Compound & Theory & Remark & Work of separation [J/m²] \\
\hline
Tl(0001) coating on MoN-ended MoN(11−20) & ML-r2SCAN+rVV10 & this method failed a lab check & 1.62 \\
Mo(110) coating on GaN(10−10) & ML-r2SCAN+rVV10 & this method failed a lab check & 2.97 \\
Pt3Sn(111) coating on Pt2Si(112) & ML-r2SCAN+rVV10 & this method failed a lab check & 2.99 \\
W(110) coating on V-ended VB2(0001) & ML-r2SCAN+rVV10 & this method failed a lab check & 6.18 \\